Machine-learning estimates (not simulated directly).

With ML-DFT-r2SCAN, we obtain for GaZn$_2$SbN$_4$ (Pmn2$_1$, #31) a r2SCAN-calculated ε$_{inf}$ of 6.51.
With ML-DFT-r2SCAN, we obtain for CsSr2PaO5 (I4) a CBM effective mass of 20.5 m0.
Calculations on the (20$\bar{2}$1) surface of tungsten boride WB (P6/mmm, #191) with ML-DFT-r2SCAN yield a work function φ of 4.72 eV.
Calculations on the Pm$\bar{3}$m ScPt(110)/I$\bar{4}$2d CuBSe$_2$(101) contact, lattice match 3 with ML-r²SCAN+rVV10 with HSE06 band edges (remark: this method failed a lab check) yield a Schottky barrier height for electrons of 1.46 eV.